monoclinic Ag2FeInTe4 (Pc, #7) was studied in ML-r2SCAN+rVV10, where its bandgap pressure coefficient αP equals -26 meV/GPa.
trigonal CsLi11Ta13B2O33 (P31m, #157) was studied in ML-r2SCAN+rVV10, where its cell volume per atom equals 11.2 Å³/atom.
tetragonal Y8InGa2As13 (I4/mmm, #139) was studied in ML-r2SCAN, where its spectral reflectance R(λ) at 550 nm equals 41.6 %.
orthorhombic Rb2Pd3S4 (Fmmm, #69) (at 300 K) was studied in ML-r2SCAN+rVV10, where its κph ∥ c equals 0.45 W/m·K.
Ho3Mn3Ga3Pt12W (P1) was studied in ML-r2SCAN, where its shear wave velocity equals 2.02 km/s.
Within ML-r2SCAN, orthorhombic Nb3NiN (Cmcm, #63) is found to have an imaginary part of the dielectric constant due to interband transitions at 5 eV of 11.3.
BaAg2SnS4 (I222) was studied in ML-r2SCAN+rVV10 and r2SCAN, where its maximum energy harvesting figure of merit equals 0.14 GPa.
Within ML-PBEsol, cubic ScTiMn4 (F-43m, #216) is found to have a magnetic polarization J of 0.170 T.
Within ML-HSE06+SOC, the interface of In0.1875Al0.125Ga0.6875N with AlxGa1−xN (x = 0.125), coherently strained to (10−10)-oriented Al0.375Ga0.625N is found to have a predicted bandgap of In0.1875Al0.125Ga0.6875N of 2.80 eV.
Within ML-r2SCAN, rhombohedral ordered Zn0.5Mg0.5S (R-3m, #166) is found to have an ionic permittivity of 18.5.
Within ML-r2SCAN, orthorhombic In4SnBi (Immm, #71) is found to have a Drude plasma energy (maximum over directions) of 7.44 eV.
Within ML-r2SCAN, tetragonal Ti12CuSc3 (P4/mmm, #123) is found to have a bulk resistivity × electron mean free path of 23.1 ×10⁻¹⁶ Ω m².
orthorhombic Zr2AuGa (Pmmm, #47) was studied in ML-r2SCAN, where its spectral reflectance R(λ) at 450 nm equals 46.2 %.
tetragonal Ti2NbGa2 (P4/mbm, #127) was studied in ML-r2SCAN, where its imaginary permittivity ε″ at 633 nm equals 16.6.
Within ML-r2SCAN, tetragonal Ta3Ag2Au2 (I4/mmm, #139) is found to have an imaginary part of the dielectric constant due to interband transitions at 3 eV of 14.9.
tetragonal La2NiZn4Ge3 (P-4m2, #115) was studied in ML-r2SCAN, where its imaginary part of the dielectric constant due to interband transitions at 1 eV equals 27.6.
Within ML-r2SCAN, Y6CIn2Se2 (C2/m) is found to have an elastic tensor component C33 of 107 GPa.
Within ML-r2SCAN, orthorhombic CaB2O4 (Ama2, #40) is found to have an absolute value of the hydrostatic piezoelectric modulus dh of 1.02 pC/N.
Within ML-r2SCAN, hexagonal Sr4Gd5Si8Ni2Pt9 (P-6m2, #187) is found to have a spectral reflectance R(λ) at 650 nm of 51.8 %.
monoclinic LaHf2In9Se6S12 (P2_1/m, #11) was studied in ML-r2SCAN+rVV10, where its frequency of the highest longitudinal optical (LO) mode at the Γ point equals 362 cm^-1.
Within ML-r2SCAN+rVV10 shifted to the HSE06 gap, triclinic C12H16ClN5O2S (P-1, #2) is found to have a direct absorption onset at α = 1 μm⁻¹ of 3.87 eV.
orthorhombic AgNi5B2 (Immm, #71) was studied in ML-r2SCAN, where its N(EF) equals 0.428 per eV per atom.
Within ML-r2SCAN+U+rVV10 shifted to the HSE06 gap, HgMgCl4 (R-3m) is found to have a direct absorption onset at α = 10 μm⁻¹ of 4.91 eV.
ZnIn2Te2S2 (C2) was studied in ML-r2SCAN+rVV10 and r2SCAN, where its peak electromechanical coupling k² of the shear thickness mode equals 2.2 %.
Within ML-r2SCAN, monoclinic Sc6As2C (P2_1/c, #14) is found to have a shear wave velocity of 3.67 km/s.
Within ML-r2SCAN+rVV10 shifted to the HSE06 gap, orthorhombic C2F6Cd3Br6Hf2O2 (Pnnm, #58) is found to have a refractive-index anisotropy at 589 nm of 0.107.
triclinic Hg12H18O5 (P-1, #2) was studied in ML-r2SCAN+SOC, where its conduction-band spin splitting equals 0.0 meV.
Within ML-r2SCAN, trigonal Ba9S3N2 (P-3m1, #164) is found to have a DOS(EF) (with SOC) of 0.515 per eV per atom.
cubic YAg3Co4O12 (Im-3, #204) was studied in ML-r2SCAN+U, where its predicted aV (lowest direct gap) equals -1.00 eV.
Within ML-HSE06, rhombohedral DyF2Br (R-3m, #166) (remark: 4f levels left out) is found to have a predicted band gap including spin-orbit coupling of 5.94 eV.
NiPtI2Br2 (P-3m1) was studied in ML-r2SCAN+rVV10, where its magnetic polarization J equals 0.002 T.
Within ML-r2SCAN, tetragonal Se4PTi3 (I4/mmm, #139) is found to have a bulk/shear modulus ratio of 1.63.